Predictions of a model fitted to DFT for real and hypothetical materials.

Task: estimate the ML-DFT-r2SCAN result for GaZnTi6 in No. 187.
Answer: cohesion energy 4.3 eV per atom

Q: What does ML-DFT-r2SCAN give for Ta2Ag2Al2C in P-3m1?
A: The D(EF) is 0.30 per eV per atom.